Approximate values: calculated results with some random noise added.

Here the binding energy (positive if they attract) (Fermi level at the conduction band's bottom) for a Ge substitutional on In neighboring a Mo substitutional on In (GeIn–MoIn) in bixbyite In2O3 is given by approximate DFT-HSE06 as about -1.52 eV.
Approximate DFT-r2SCAN predicts the binding energy (positive if they attract) (Mg_B(-1) + N_B(+1) → Mg_B–N_B(0)) for a Mg substitutional on B neighboring a N-on-B antisite (MgB–NB) in h-BN to be about 2.0 eV.
According to approximate DFT-HSE06, the binding energy (positive if they attract) (Fermi level at the conduction band's bottom) for a substitutional Au impurity neighboring an interstitial Na atom (Au_{Si}–Na_{i}) in diamond cubic Si equals 0.68 eV.
Approximate PBE0 | an O self-interstitial neighboring an O self-interstitial (O_{i}–O_{i}) in hexagonal La2O3 (remark: the host may rearrange around O_i(+2)) | binding energy (positive if they attract) (O_i(0) + O_i(+2) → O_i–O_i(+2)) | about -0.52 eV
When Na on Ca's site next to Na on Ca's site in CaF2 (Fm-3m) is treated with approximate PBE0, the binding energy (positive if they attract) (Na_Ca(-1) + Na_Ca(-1) → Na_Ca–Na_Ca(-2)) is -0.11 eV.
System: Hf on Zr's site next to Si on Zr's site in monoclinic ZrO2 (P21/c) (remark: some electrons of Hf_Zr–Si_Zr(-2) may be the host's own; some electrons of Si_Zr(-2) may be the host's own); functional: approximate DFT-HSE06; binding energy (positive if they attract) (Hf_Zr(0) + Si_Zr(-2) → Hf_Zr–Si_Zr(-2)): about 0.2 eV.
